Surrogate-model predictions

Within estimated HSE06, the nearest-neighbour configuration of P at a site normally held by C and the Y-on-C substitution in 4H-SiC (remark: shallow levels aren't counted) is found to have a ε(+3/+2) − E_V of 0.39 eV. Within ML-HSE06, a complex of lutetium at a hafnium site and a scandium atom occupying a hafnium site in polar orthorhombic HfO2 is found to have an energy released by the reaction Lu_Hf(+1) + Sc_Hf(+1) → Lu_Hf–Sc_Hf(+2) of 0.82 eV.